Values estimated by a neural network for known or invented materials (not calculations):

Compound & Symmetry & System & Method & Remark & Result \\
\hline
Rb2Sr4Sn2PdSe8 & R-3m & (10-14) slab, from the bulk band edges & ML-DFT-HSE06 & - & valence band maximum below the vacuum level 4.24 eV \\
cadmium titanium oxide Cd2TiO4 & P4322 & - & ML-DFT-r2SCAN & - & isotope-pure κ_ph at room temperature, averaged over directions (BTE, r2SCAN) 4.0 W/m-K \\
InGaAs (93.75% In)/AlSb heterostructure, (110) orientation, at the in-plane lattice constant of GaAs & - & - & ML-HSE06 + spin-orbit coupling & this method failed a lab check & electron barrier from In0.9375Ga0.0625As into AlSb 0.43 eV \\
CoPTe & Pbca & Co vacancy & ML-DFT-HSE06 & further charges may be stable & E(0/+) - E_VBM 0.33 eV \\
Y2ScRhAl3Si2 & Amm2 & (120) slab & ML-DFT-r2SCAN & - & WF 3.76 eV \\
intermetallic Zr3Mg2Ru6 & I4/mmm & - & ML-DFT-r2SCAN & - & electrical resistivity at 300 K 26.6 μΩ·cm \\
Fm-3m ZrN(100) on Fm-3m LiH(100) & - & - & ML-r2SCAN+rVV10 with HSE06 band edges & this method failed a lab check & E_c − E_F at the interface 0.60 eV \\
Ga3AsSe3 & Cm & P on Se's site & ML-DFT-HSE06 & further charges may be stable & E(−/0) - E_VBM 0.25 eV \\
intermetallic TiPdPb & F-43m & H interstitial, growth conditions giving the lowest defect formation energy & ML-r2SCAN with HSE06 band edges & further charges may be stable & E_form (E_F at midgap) 1.32 eV \\
intermetallic Ca2MgNi2 & C2/c & - & ML-DFT-r2SCAN & - & estimated bandgap 0.00 eV \\
AgGaGeS4 & I-4 & Ag-on-Ga antisite & ML-DFT-HSE06 & further charges may be stable & E(0/+) - E_VBM 0.24 eV \\
Sb2S3 & Pbcn & (310) slab, from the bulk band edges & ML-DFT-r2SCAN & - & valence band maximum below the vacuum level 5.66 eV \\